Surrogate-model predictions

| compound | space group | system | theory | remark | result |
|---|---|---|---|---|---|
| magnesium monoxide | - | Pt diffusing interstitially, +2 charge state | ML-r2SCAN | - | migration barrier 1.26 eV |
| HfO2 | Pca21 | Ca on Hf's site next to Si on Hf's site | ML-estimated HSE06 | - | pair binding energy (positive means attraction) for neutral pair from neutral constituents 1.41 eV |
| diamond cubic Si | Fd-3m | Au on Si's site next to Pd on Si's site | ML-HSE06 | shallow levels aren't counted | (2-/-) level relative to the valence band maximum 1.08 eV |
| C | Fd-3m | As migration by the interstitial mechanism, diamond-cubic, charge +3 | estimated r2SCAN | - | migration barrier 3.69 eV |
| indium gallium zinc oxide | P2/m, monoclinic | substitutional As impurity at the Ga site complexed with a substitutional Ca impurity at the Zn site (As_Ga–Ca_Zn), atomically ordered alloy | ML-estimated HSE06 | shallow levels aren't counted | (0/2+) level relative to the valence band maximum 2.7 eV |
| Si2N2O | Cmc21 | B on Si's site next to S on N's site | estimated HSE06 | shallow levels aren't counted | (2-/0) level relative to the valence band maximum 6.02 eV |
| Mo | Im-3m | In migration by the vacancy mechanism, bcc, on Mo's site, paired with a vacancy of Mo | surrogate r2SCAN | - | migration barrier 1.7 eV |
| zinc-blende Si0.5Ge0.5 | F-43m, cubic | substitutional N impurity at the Ge site complexed with interstitial Mn (N_Ge–Mn_i), atomically ordered alloy | surrogate HSE06 | - | pair binding energy (positive means attraction) for (N_Ge-Mn_i)^0 formed from N_Ge^- + Mn_i^+ 1.88 eV |
| gallium monoarsenide | - | substitutional Sc impurity at the Ga site complexed with interstitial Cl (Sc_Ga–Cl_i) | surrogate HSE06 | - | pair binding energy (positive means attraction) for neutral pair from neutral constituents 0.39 eV |
| sapphire (aluminum(III) oxide) | - | Al vacancy complexed with interstitial Cu (V_Al–Cu_i) | ML-predicted HSE06 | shallow levels aren't counted | (+/2+) level relative to the valence band maximum 0.66 eV |
| bixbyite In2O3 | Ia-3 | La on In's site next to Nb on In's site | ML-predicted HSE06 | - | pair binding energy (positive means attraction) for Fermi energy at mid-gap 0.2 eV |
| gallium mononitride | - | substitutional Mo impurity at the Ga site complexed with interstitial Li (Mo_Ga–Li_i) | ML-estimated HSE06 | - | pair binding energy (positive means attraction) for neutral pair from neutral constituents 0.41 eV |
| aluminium nitride | - | substitutional O impurity at the N site complexed with a substitutional Ta impurity at the Al site (O_N–Ta_Al) | ML-estimated HSE06 | - | pair binding energy (positive means attraction) for (O_N-Ta_Al)^0 formed from O_N^0 + Ta_Al^0 1.48 eV |
| 4H-carborundum | P6_3mc, hexagonal | Si antisite on the C site complexed with a C vacancy (Si_C–V_C) | surrogate HSE06 | - | pair binding energy (positive means attraction) for Fermi energy at mid-gap 0.93 eV |
| tetragonal strontium titanium trioxide | - | Al diffusing interstitially, +3 charge state | ML-estimated HSE06 | - | migration barrier 0.85 eV |
| monoclinic zirconium(IV) oxide | P2_1/c, monoclinic | substitutional Nb impurity at the Zr site complexed with interstitial Cu (Nb_Zr–Cu_i) | ML-HSE06 | - | pair binding energy (positive means attraction) for (Nb_Zr-Cu_i)^0 formed from Nb_Zr^- + Cu_i^+ 0.65 eV |
| zinc-blende ZnS | F-43m, cubic | substitutional Ga impurity at the Zn site complexed with interstitial Mn (Ga_Zn–Mn_i) | surrogate HSE06 | - | pair binding energy (positive means attraction) for Fermi energy at mid-gap -0.23 eV |
| aluminium arsenide | - | substitutional N impurity at the As site complexed with a substitutional Ti impurity at the Al site (N_As–Ti_Al) | ML-estimated HSE06 | - | pair binding energy (positive means attraction) for (N_As-Ti_Al)^- formed from N_As^0 + Ti_Al^- 0.57 eV |
| germanium | - | Si at a substitutional site complexed with interstitial N (Si_Ge–N_i) | ML-predicted HSE06 | shallow levels aren't counted | (-/0) level relative to the valence band maximum 0.49 eV |
| 2H-MoS2 | P63/mmc | In on Mo's site next to interstitial Cr | surrogate HSE06 | - | pair binding energy (positive means attraction) for neutral pair from neutral constituents 3.49 eV |
| cubic Sc2O3 | Ia-3 | C on Sc's site next to a vacancy of Sc | ML-estimated HSE06 | - | pair binding energy (positive means attraction) for neutral pair from neutral constituents 4.37 eV |
| zinc-blende boron nitride | - | V_B-mediated K_B diffusion, -5 charge state | estimated r2SCAN | - | migration barrier 3.59 eV |
| rutile germanium(IV) oxide | - | V_O-mediated C_O diffusion, -2 charge state | estimated r2SCAN | - | migration barrier 3.61 eV |
| CuAu-type In0.5Ga0.5As | - | substitutional F impurity at the As site complexed with a substitutional Zr impurity at the In site (F_As–Zr_In), atomically ordered alloy | ML-estimated HSE06 | - | pair binding energy (positive means attraction) for Fermi energy at the conduction band edge 0.56 eV |